CaUCl6 [P2] | ML-r²SCAN+rVV10 shifted to the HSE06 gap | refractive index at 589 nm: 1.7
LiH14C21Br2N2F [Cmc2_1] | ML-r²SCAN+rVV10 shifted to the HSE06 gap | refractive index at 589 nm: 1.9
MgF2 [C2/m] | ML-r²SCAN shifted to the HSE06 gap | refractive index at 589 nm: 1.4
V3Cr3P4N8O8 [P-1] | ML-r²SCAN+U shifted to the HSE06 gap | refractive index at 589 nm: 2.4
Nd(IO3)3 [P21/c] | ML-r²SCAN shifted to the HSE06 gap | refractive index at 589 nm: 2.0
Mn2HfS6 [C2/m] | ML-r²SCAN+rVV10 shifted to the HSE06 gap | refractive index at 589 nm: 4.1
ScWN3 [Pm] | ML-r²SCAN shifted to the HSE06 gap | refractive index at 589 nm: 3.1
SrMnN2 [P1] | ML-r²SCAN shifted to the HSE06 gap | refractive index at 589 nm: 3.0
C12H13Cl3N4O [P-1] | ML-r²SCAN shifted to the HSE06 gap+SOC | refractive index at 589 nm: 1.9
NaCeAs2O7 [Pnma] | ML-r²SCAN+U shifted to the HSE06 gap | refractive index at 589 nm: 1.7
Na6YF12 [Imma] | ML-r²SCAN shifted to the HSE06 gap | refractive index at 589 nm: 1.5
Th3Te2C8I3N11 [P4/nmm] | ML-r²SCAN+rVV10 shifted to the HSE06 gap | refractive index at 589 nm: 2.3